Formula  Symmetry  Theory  Plasma frequency [eV]
Sc₄Ru₇Ge₆  Im3̄m, no. 229  ML-r2SCAN meta-GGA  2.27